compound; space group; method; elastic constant C66 [GPa]
ZrZn2Sb2As2Pd7; Cm; ML-r2SCAN meta-GGA; 39.2
Ca2GeSi2; C2/m; ML-r2SCAN meta-GGA; 34.1
Zr3Rh2Cu; Cmmm; ML-r2SCAN meta-GGA; 31.3
Ti6SnSb2O3; C2/m; ML-r2SCAN+rVV10; 52.1
Pd2MnRh3; Cmmm; ML-r2SCAN meta-GGA; 115.5
F2RuSn; Imm2; ML-r2SCAN meta-GGA; 26.8
Y2Ni2Ga3; C2/m; ML-r2SCAN meta-GGA; 45.5
SrGa2Si2; I4/mmm; ML-r2SCAN meta-GGA; 23.5
Lu2Nb3Si4; P4_12_12; ML-r2SCAN meta-GGA; 115.5
Zr3CoCuNi; P4/mmm; ML-r2SCAN meta-GGA; 44.9
Ce7H5Cl2O2Re; P2_1/m; ML-r2SCAN+rVV10; 31.0
C18H10Sr2GaO14; P-1; ML-r2SCAN+rVV10; 18.3
MgYCrO4; I4mm; ML-r2SCAN+U; 92.2
La2FeCu2; P4/mbm; ML-r2SCAN meta-GGA; 18.7
CaGaCrO4; P4_122; ML-r2SCAN+U; 51.8
Na5NBr2; Immm; ML-r2SCAN meta-GGA; 13.3